Neural-network predictions for real and hypothetical materials (not calculations):

ML-r²SCAN run on largely disordered PbBa on Al2O3 (remark: a learned potential made the glass) finished: unrelaxed work of separation = 1.83 J/m²
ML-r²SCAN+rVV10 run on amorphous Sb20As38Ge27Hf15 (remark: a learned potential made the glass) finished: ρ = 6.76 g/cm^3
ML-r²SCAN run on a-Si-Al-O-N (cation ratio Si:Al = 81:19, N/(N+O) = 0.24) (remark: a learned potential made the glass) finished: estimated energy gap including band tails = 3.99 eV
ML-r²SCAN+U run on SnAsO4·H2O [#15], 300 K finished: isotope-pure lattice thermal conductivity (LTC) = 3.5 W/m·K
ML-r²SCAN with HSE06 band edges run on Na/GaN(10-10) (remark: this method failed a lab check) finished: n-type Schottky barrier = 0.99 eV
ML-r²SCAN run on InF3 [#167] finished: εs = 5.90
ML-RPBE run on B6Al3O [#36], (001) facet finished: ΔE_Cl (RPBE) = -1.55 eV
ML-r²SCAN+rVV10 run on BeIn6GeSb2Te5 [#25], 300 K finished: isotope-pure lattice thermal conductivity (LTC) = 4.6 W/m·K
ML-r²SCAN+D4 run on BiSbS3 [#11] finished: isotopically pure average lattice thermal conductivity at 300 K (r2SCAN, BTE) = 1.61 W/m·K
ML-r²SCAN with HSE06 band edges run on LaRu2/β-Ga2O3(-201) (remark: this method failed a lab check) finished: n-type Schottky barrier = -0.14 eV
an ML model of a learned potential run on a-As–Se–S (43 at.% As, 12 at.% Se and 45 at.% S) finished: ρ = 3.32 g/cm^3
ML-r²SCAN+U run on KVO3 [#29] finished: bulk modulus = 26.8 GPa
ML-HSE run on Sr2Hg2Te3S [#58] finished: estimated band-gap energy = 1.68 eV
ML-r²SCAN on a learned potential's paths run on SrNb4O11 [#182], Sr vacancy (V_Sr) diffusion, ion charge: 2, path: the easiest finished: migration energy = 2.20 eV
ML-HSE06 with spin–orbit coupling run on Zn0.625Mg0.375S0.875Te0.125/ZnSeTe (Te fraction 0.0625) (substrate: InP(001)) (remark: this method failed a lab check) finished: conduction-band edge of the second layer above that of the first layer = -0.24 eV
ML-r²SCAN+U run on VMn4O8 [C2221] (remark: without LO-TO splitting) finished: highest-frequency Γ mode without LO–TO splitting = 730 1/cm